A fitted model's guesses for known or invented materials (not calculations)

Task: estimate the ML-r²SCAN+U+rVV10 result for RuMnCsCl₆ [P312, No. 149].
Answer: electron effective mass in the ab plane 13.9 mₑ

Task: estimate the ML-DFT (r2SCAN) result for Ir₈Y₃CaSr₈ [P6̄m2, No. 187].
Answer: 450 nm reflectance 43.6 %

Task: estimate the ML-DFT (r2SCAN) result for Ca2PdAs [Amm2].
Answer: T_Debye 266 K

Q: What does ML-r²SCAN+U and HSE06 give for Mn2Zn6Fe3O2F21 [P21]?
A: The largest squared electromechanical coupling coefficient for thickness vibration is 0.25 %.

Q: What does ML-DFT (r2SCAN) give for PtLuTaO6 [P42nm]?
A: The vibrational frequency with the highest IR intensity is 547 cm⁻¹.

Task: estimate the ML-r²SCAN+rVV10 result for Pm-3m TaIr3(110) on F-43m InAs(110), fit 2.
Answer: interface dipole 0.19 eV

Task: estimate the ML-r²SCAN+SOC result for TiCsF₃ [Fm3̄m, No. 225].
Answer: SOC-induced valence-band spin splitting 0.00 meV

Q: What does ML-r²SCAN+SOC give for ZnBi₂S₄ [Fd3̄m, No. 227]?
A: The spin-splitting parameter α of the valence band is 0.0000 eV Å.